BaSr$_3$Ge$_4$N$_8$ [Fmm2, no. 42] was studied in ML-HSE06+D3, where its ΔE$_f$ equals -0.65 eV per atom.
Al-site Si in Ga$_3$AlAs$_4$ [P$\bar{4}$3m, no. 215] was studied in ML-HSE (remark: further charges may be stable), where its E(1+/0) - E$_{VBM}$ equals 1.68 eV.
Within ML-HSE, CaGa$_4$Al$_6$O$_{16}$ [C2/m, no. 12] is found to have a predicted band-gap energy of 5.24 eV.
PbSn$_{0.75}$Ti$_{0.25}$O$_3$/PbHf$_{0.25}$Ti$_{0.75}$O$_3$ on a (001) CaZr$_{0.5}$Ge$_{0.5}$O$_3$ substrate was studied in an ML model of a dielectric-dependent hybrid + SOC (remark: this method failed a lab check), where its conduction band offset of PbHf$_{0.25}$Ti$_{0.75}$O$_3$ with respect to PbSn$_{0.75}$Ti$_{0.25}$O$_3$ equals -0.46 eV.
CaBa$_3$O$_4$ [Amm2, no. 38] was studied in ML-r²SCAN, where its effective mass (holes) equals 1.29 m0.
Mg$_3$Ag$_2$Zn (132) [Cmmm, no. 65] was studied in ML-RPBE, where its E$_{ads}$(S) from RPBE equals -1.45 eV.
Al$_2$GeBr$_8$ [C2/m, no. 12] was studied in ML-r2SCAN+rVV10, where its effective mass (holes) equals 3.09 m0.
GaN/In$_{0.125}$Al$_{0.5625}$Ga$_{0.3125}$N on a (0001) Al$_{0.75}$Ga$_{0.25}$N substrate was studied in ML-HSE06 + SOC (remark: this method failed a lab check), where its conduction band offset of In$_{0.125}$Al$_{0.5625}$Ga$_{0.3125}$N with respect to GaN equals 0.19 eV.
CaAl$_2$HfO$_6$ [Pmn2$_1$, no. 31] was studied in ML-r²SCAN, where its effective mass of electrons equals 1.81 m0.
Within ML-r2SCAN+rVV10 with HSE06 band edges, a TiSb$_2$ (110)/BeO (10$\bar{1}$0) Schottky contact (remark: this method failed a lab check) is found to have an E$_c$ − E$_F$ at the interface of 5.18 eV.
Within ML-r²SCAN, KLaBiN3O11 [P23] is found to have an incompressibility of 34.3 GPa.
AcPdSi$_3$ [Cmmm, no. 65] was studied in ML-r²SCAN, where its modulus of elasticity in shear equals 62 GPa.
An O vacancy in La$_2$ZnTi$_3$O$_{10}$ [R3m, no. 160] was studied in ML-HSE (remark: further charges may be stable), where its E(1+/0) - E$_{VBM}$ equals 3.82 eV.
the c-BN (110)–ZrIr$_2$ interface was studied in ML-r2SCAN with HSE06 band edges (remark: this method failed a lab check), where its E$_c$ − E$_F$ at the interface equals 2.91 eV.
Within ML-r²SCAN, LaTaC$_2$ (10$\bar{1}$4) [R$\bar{3}$m, no. 166] is found to have an electron work function of 3.07 eV.
A neutral O vacancy in Mg$_3$MnO$_4$ [C2/m, no. 12] (O-rich regime) was studied in ML-r2SCAN+U, where its formation enthalpy equals 6.61 eV.
Within ML-HSE06 + SOC, InAlP (In content 56.25%)/GaAsP (P content 37.5%) on a (001) GaAs substrate (remark: this method failed a lab check) is found to have a valence band offset of In$_{0.5625}$Al$_{0.4375}$P with respect to GaAs$_{0.625}$P$_{0.375}$ of -0.59 eV.
K$_3$CuTe$_4$ (010) [Pmn2$_1$, no. 31] was studied in ML-r2SCAN+U+rVV10, where its surface energy σ equals 0.26 J m⁻².
Within ML-DD-RSH-CAM, interstitial H in Na$_3$SbO$_3$ [I$\bar{4}$3m, no. 217] (remark: further charges may be stable) is found to have an E(1+/0) - E$_{VBM}$ of 3.22 eV.
Within an ML model of the study of adsorption in HSE06+D4 (starting from r2SCAN's structures), Zr$_4$Rh$_7$Ge$_6$ (110) [Im$\bar{3}$m, no. 229] is found to have an energy of adsorption of sulfur from D4-corrected HSE06 of -3.00 eV.
Ag$_2$MnSe$_2$ [P$\bar{3}$m1, no. 164] was studied in ML-HSE, where its predicted band-gap energy equals 0.95 eV.
Within ML-r2SCAN+rVV10, the Cd (0001)/CoO-terminated delafossite-structured PtCoO$_2$ (01$\bar{1}$1) interface (remark: this method failed a lab check) is found to have an interface separation energy of 1.76 J m⁻².
Within ML-r2SCAN+rVV10, Zn$_3$AsP (100) [Pmm2, no. 25] is found to have a surface energy σ of 0.68 J m⁻².
Within ML-r2SCAN+rVV10, amorphous Si89Al11 oxynitride with 27% N (remark: a learned potential made the glass) is found to have an energy of formation ΔE$_f$ of -2.37 eV per atom.